Surrogate-model predictions

compound & space group & case & theory & remark & result \\
\hline
wurtzite gallium(III) nitride & P6$_3$mc, No. 186 & ($\mathrm{Co_{i}}$ + $\mathrm{Co_{i}}$) complex & ML-estimated HSE & - & binding energy (positive if they attract) (Co_i(+2) + Co_i(+2) → Co_i–Co_i(+4)) -1.23 eV \\
monoclinic ordered Hf$_{0.5}$Zr$_{0.5}$O$_2$ & Pc, No. 7 & ($\mathrm{As_{Hf}}$ + $\mathrm{Na_{Hf}}$) complex, atomically ordered alloy & estimated HSE & - & binding energy (positive if they attract) (Fermi level at the host's own trapped hole's level) 0.4 eV \\
monoclinic HfO2 & P21/c & As on Hf's site next to Ti on Hf's site & surrogate HSE & shallow levels aren't counted & transition level above valence band (+1/-1) 3.29 eV \\
4H-silicon carbide & - & ($\mathrm{Mg_{Si}}$ + $\mathrm{N_{i}}$) complex & surrogate HSE & shallow levels aren't counted & transition level below conduction band (-1/-2) 0.71 eV \\
hexagonal La2O3 & P-3m1 & Sn on La's site next to interstitial F & estimated HSE & - & binding energy (positive if they attract) (Sn_La(-3) + F_i(-1) → Sn_La–F_i(-4)) 0 eV \\
BN & F-43m & Ge on B's site next to interstitial Mn & estimated HSE & shallow levels aren't counted & transition level below conduction band (0/-1) 0.08 eV \\
θ-aluminum oxide & C2/m, No. 12 & ($\mathrm{As_{Al}}$ + $\mathrm{Ti_{Al}}$) complex & ML-predicted HSE & shallow levels aren't counted & transition level above valence band (0/-1) 5.59 eV \\
anatase titania & I4$_1$/amd, No. 141 & migration of the Co interstitial, q = +2 & ML-r²SCAN & - & migration barrier 0.78 eV \\